Neural-network predictions for real and hypothetical materials (not simulated directly):

ML-r2SCAN+U shifted to the HSE06 gap gives Cs2Mn(CO3)2 [R-3m] an onset of direct absorption at 10 per μm of 6.79 eV.